Estimates, from a fitted model

ML-estimated energy gap [electron volts]
K4Ru1.6Sb0.4OI10 | 0.9
ZnInSbTe | 1.0
PrAl₃C₃ | 0.9
Cs₂SnI₂.₄Cl₃.₆ | 2.4
Cr₀.₉Eu₀.₁I₃ | 1.0
Ag6NiTe4 | 0.30
Sm₃B(SeO)₃ | 2.0
La₂ClIO₂ | 5.1
NiSn(TbO3)2 (R-3) | 3.3
ClSnN | 2.5
Ga₀.₉Sb₁.₁Se₀.₀₀₆ | 0.59
HgScAlS4 | 2.4
EuP₄Ge₂Si₄ (I-42m) | 1.1
Fe₂Cu₈SbO₁₄ | 1.4
Zn₂.₂Mg₀.₈N₂ | 1.8
KCrPO5 | 1.6